The numbers that follow are not calculations or measurements: all are machine-learned estimates of what the specified method would give. Some random noise has been added.

The table lists the ML-estimated hybrid DFT (HSE06) complex binding energy for neutral defects (energy cost of separating the pair) for the Mg-Ag pair (MgGe–AgSi) in zinc-blende Si0.5Ge0.5 (alloy with ordered site occupancy) as 1.29 eV.
The ML-estimated DFT (r2SCAN) prediction for the best-site segregation energy of a substitutional antimony atom at the Lu3Si5/Ge(111) interface (remark: an idealized interface) is -1.3 eV.
The ML-estimated r2SCAN+rVV10 number for the relaxed separation energy per unit area of the RuAl(110)-on-YF3(111) interface carrying 5.9e14 atoms/cm² of sulfur (remark: this method failed a lab check: a work of adhesion's change between two substrates) is 0.5 J/m2.
Estimated total binding energy (neutral cluster relative to all its separate neutral parts, positive if bound) for a complex of one vacancy and three B and one Zn on adjoining lattice sites in α-Ge (ML-estimated hybrid DFT (HSE06)): about 1.02 eV.
Here the segregation energy (negative when the best interface site is more stable than a site inside the semiconductor) for an interstitial zirconium atom at the buried interface of a-La0.9Ga0.1O1.5-covered SiGe(100) (remark: an idealized interface; a learned potential made the glass) is given by ML-estimated DFT (r2SCAN) as -5.17 eV.
This section concerns iron at an interstitial site at the boundary between Si(100) and a film of RhGa (remark: an idealized interface), whose energy of segregation (dopant at the optimal interface site minus dopant in the semiconductor) in ML-estimated DFT (r2SCAN) is -2.2 eV.
Estimated complex binding energy for neutral pair from neutral constituents (energy cost of separating the pair) for a defect pair of the Ti self-interstitial and substitutional S on the O site in anatase TiO2 (ML-estimated hybrid DFT (HSE06)): about 0.35 eV.
Next is interstitial Hf next to interstitial Mn in CuAu-I ordered InGaAs2 (P-4m2, an ordered alloy), where ML-estimated hybrid DFT (HSE06) puts the association energy (positive = bound) for neutral defects at 1.7 eV.
As for Pd on Ge's site next to interstitial Cl in diamond-cubic Ge (Fd-3m), the complex binding energy (isolated defects minus complex) for neutral pair from neutral constituents with ML-estimated hybrid DFT (HSE06) comes out at 0.9 eV.
